CuS3SrY [P1] was studied in ML-r2SCAN meta-GGA, where its cohesive energy E_c equals 5.0 eV atom⁻¹.
Within ML-r2SCAN meta-GGA, La3MgO [Pm-3m] is found to have an upper limit of the phonon spectrum of 335 cm⁻¹.